Properties predicted by machine learning for real and hypothetical materials

When the (112̄0) facet of rhombohedral As1 Cu1 S1 Sn1 in R3m, No. 160 is calculated with ML-DFT-r2SCAN, the ionisation energy is 4.89 eV.

When the Ni₃Ge/AlGaN₂(101̄0) contact is calculated with ML-r2SCAN with HSE06 band edges (remark: this method failed a lab check), the n-SBH is 2.03 eV.